None of the values below was calculated or measured; each is a machine-learned estimate of what the named method would yield. Some random noise has been added.

Result for the Al interstitial with interstitial Fe as its nearest neighbour in HfSiO4 (I41/amd) (remark: all defects neutral), estimated HSE06 level, defect-pair binding energy: about -1.02 eV.
The value we adopt for the estimated HSE06 pair dissociation energy (energy needed to split the neutral pair into isolated neutral defects) of Mo substituting for La with the Se-on-O substitution as its nearest neighbour in La2O3 (P-3m1) is about 0.4 eV.
If estimated HSE06 is used for a single N atom replacing P immediately neighbouring an extra C atom between lattice sites in zinc-blende GaP, the resulting binding energy (drop in energy from two distant neutral defects to one neutral pair) is 2.1 eV.
When a pair of adjacent defects in 4H-SiC comprising the Fe-on-Si substitution and interstitial Fe (remark: all defects neutral) is treated with estimated HSE06, the binding energy is about 3.3 eV.
Entry for one Se atom in place of a host As atom and a single C atom replacing B in adjacent positions in the zinc-blende BAs lattice: estimated HSE06 complex binding energy (sum of the two neutral formation energies minus that of the neutral pair) = 0.6 eV.
Checked the estimated HSE06 pairwise binding energy for the nearest-neighbour pair of Nb at a site normally held by Hf and a single C atom replacing O in polar orthorhombic HfO2 (remark: all defects neutral) and got about 3.7 eV.
Question: For substitutional N on the O site directly beside a single Sr atom replacing Zn in ZnO, what is the binding energy (drop in energy from two distant neutral defects to one neutral pair) in estimated HSE06? Answer: 0.03 eV.
Property: pair stabilization energy (energy saved by combining two neutral defects into a neutral complex); system: a vacancy on the Al sublattice paired with the H-on-O substitution at nearest-neighbour distance in rhombohedral LaAlO3; estimated HSE06 value: about 1.99 eV.
